Machine-learning estimates, not calculations

crystal & symmetry & system & theory & result \\
\hline
Sc2O3 & Ia-3 & interstitially diffusing Pd [0], bixbyite & surrogate HSE06 & hopping barrier for long-range diffusion 0.81 eV \\
cuprite Cu2O & - & complex of an Al_Cu substitution and a Zn atom occupying a Cu site & ML-estimated HSE06 & binding energy (Fermi level at the conduction band's bottom) 0.16 eV \\